At the ML-r2SCAN+U level, copper pyrophosphate (Cu<sub>2</sub>P<sub>2</sub>O<sub>7</sub>) in C2/m shows a predicted hydrostatic deformation potential of the gap (dE_g/dlnV) of 2.94 eV.
According to ML-r²SCAN, Gd<sub>2</sub>Fe<sub>4</sub>W<sub>3</sub>O<sub>18</sub> (gadolinium iron tungsten oxide) in R3m has a predicted hydrostatic deformation potential of the gap (dE_g/dlnV) of -0.45 eV.
At the ML-r2SCAN+rVV10 level, Mo<sub>3</sub>WSe<sub>4</sub>O<sub>4</sub> in P-6m2 shows a predicted hydrostatic deformation potential of the gap (dE_g/dlnV) of 0.06 eV.
According to ML-r²SCAN, Ga<sub>2</sub>NaKCs<sub>4</sub>F<sub>12</sub> in R-3m has a predicted hydrostatic deformation potential of the gap (dE_g/dlnV) of -5.66 eV.
According to ML-r2SCAN+rVV10, K2SO4 in C2/c has a predicted hydrostatic deformation potential of the gap (dE_g/dlnV) of -5.55 eV.
At the ML-r²SCAN level, Sr<sub>3</sub>ScC<sub>3</sub>O<sub>9</sub> in Ama2 shows a predicted hydrostatic deformation potential of the gap (dE_g/dlnV) of 0.18 eV.
According to ML-r²SCAN, Ta<sub>3</sub>SrAsO<sub>11</sub> in P2<sub>1</sub>/c has a predicted hydrostatic deformation potential of the gap (dE_g/dlnV) of -3.67 eV.
At the ML-r2SCAN+rVV10 level, Ra2P2S6 in P-1 shows a predicted hydrostatic deformation potential of the gap (dE_g/dlnV) of 0.86 eV.
According to ML-r2SCAN+rVV10, GeAsP in Pm has a predicted hydrostatic deformation potential of the gap (dE_g/dlnV) of 1.66 eV.
According to ML-r²SCAN, La<sub>2</sub>Hf<sub>3</sub>O<sub>9</sub> (lanthanum hafnium oxide) in C2/m has a predicted hydrostatic deformation potential of the gap (dE_g/dlnV) of -0.21 eV.
According to ML-r²SCAN, HoSb<sub>2</sub>O<sub>4</sub>Cl in P4/mmm (remark: 4f levels left out) has a predicted hydrostatic deformation potential of the gap (dE_g/dlnV) of 2.76 eV.
At the ML-r2SCAN+rVV10 level, Sr<sub>2</sub>MgZrS<sub>5</sub> (strontium magnesium zirconium sulfide) in Cmc2<sub>1</sub> shows a predicted hydrostatic deformation potential of the gap (dE_g/dlnV) of 3.43 eV.
According to ML-r2SCAN+U+rVV10, K<sub>3</sub>Fe<sub>2</sub>Br<sub>9</sub> (potassium iron bromide) in C2/m has a predicted hydrostatic deformation potential of the gap (dE_g/dlnV) of 1.28 eV.
At the ML-r2SCAN+rVV10 level, Nb<sub>2</sub>Se<sub>3</sub>S<sub>6</sub> in Imm2 shows a predicted hydrostatic deformation potential of the gap (dE_g/dlnV) of 1.64 eV.
According to ML-r²SCAN, Zn<sub>4</sub>TeS<sub>3</sub> in R3m has a predicted hydrostatic deformation potential of the gap (dE_g/dlnV) of -1.48 eV.